Estimated by a model fitted to DFT

Calculations on I-42d SiO2(100) on R-3 BaSnF6(10-10) with estimated r2SCAN+rVV10 yield a work of interfacial separation of 1.5 J m-2.
Calculations on the tetragonal Mo5Si3 (101)/face-centered cubic Ni (110) interface with estimated r2SCAN+rVV10 yield a work of interfacial separation of 4.49 J m-2.